Properties predicted by machine learning for materials that may not exist:

compound & space group & functional & elastic constant C66 [GPa] \\
\hline
Pd17Y7As12 & C2/m, monoclinic & ML-DFT (r2SCAN) & 43.2 \\
ordered Ba1.5Ca1.5Ge2O7 & P1, triclinic & ML-DFT (r2SCAN) & 33.4 \\
NbV2WSb8 & Pmm2 & ML-r2SCAN+rVV10 & 75.4 \\
CaIr2P3O12 & Cc, monoclinic & ML-r2SCAN+U & 53.7 \\
GaInSrO4 & Pnma, orthorhombic & ML-DFT (r2SCAN) & 50.3 \\
Cd3MnTi3Ba3S13 & P2/c, monoclinic & ML-DFT (r2SCAN) & 17.6 \\
Rh3Sc2Y & P4/mmm, tetragonal & ML-DFT (r2SCAN) & 49.0 \\
CoAlB5O10 & P21/c, monoclinic & ML-r2SCAN+U & 99.1 \\
Ti3Cd2O8 & C2/m, monoclinic & ML-DFT (r2SCAN) & 14.8 \\
Cu2MgGeTe4 & I-42m & ML-r2SCAN+rVV10 and r2SCAN & 30.6 \\
RhRuY2 & P4/mmm, tetragonal & ML-DFT (r2SCAN) & 42.6 \\
InAgSiTe4 & I-4, tetragonal & ML-r2SCAN+rVV10 and r2SCAN & 20.7 \\
RhFe3Sb2 & Cmmm, orthorhombic & ML-DFT (r2SCAN) & 33.4 \\
La5Se4O & I4/mmm, tetragonal & ML-r2SCAN+rVV10 & 71.0 \\
Sc2PtAg & P4/mmm & ML-DFT (r2SCAN) & 42.9 \\
V3Na6GeAs7 & Ibam, orthorhombic & ML-DFT (r2SCAN) & 12.8 \\
GaSr2SbTe5 & Cmc21, orthorhombic & ML-r2SCAN+rVV10 & 22.0 \\
Ca8Zn7BeO16 & Cm & ML-DFT (r2SCAN) & 50.7 \\
Al8Ni4Zn & I4/mmm, tetragonal & ML-DFT (r2SCAN) & 73.0 \\
ScPtMg & Pnma, orthorhombic & ML-DFT (r2SCAN) & 34.6 \\
SrScPt2In & I-4m2 & ML-DFT (r2SCAN) & 39.2 \\
TiW4V5 & Pmmm, orthorhombic & ML-DFT (r2SCAN) & 54.7 \\
Bi2AgLa & P4/nmm, tetragonal & ML-r2SCAN+rVV10 & 40.2 \\
Cd2P2O7 & P-1, triclinic & ML-DFT (r2SCAN) & 36.3 \\
Ag5RhY & P4/mmm, tetragonal & ML-DFT (r2SCAN) & 38.8 \\
RuLi4W & Cmmm, orthorhombic & ML-DFT (r2SCAN) & 34.6 \\
Pt9ScY2 & P4/mmm, tetragonal & ML-DFT (r2SCAN) & 101.0 \\
P2IrAl3 & P4/mmm, tetragonal & ML-DFT (r2SCAN) & 79.5 \\
Dy2Cu2NiO4S2 & Pmmm & ML-r2SCAN+rVV10 & 70.0 \\
Au4Y5S & I4/mmm, tetragonal & ML-r2SCAN+rVV10 & 45.8 \\
MgNiGeS4 & Pnma & ML-r2SCAN+U & 29.6 \\
AgCo5As & P4/mmm, tetragonal & ML-DFT (r2SCAN) & 70.2 \\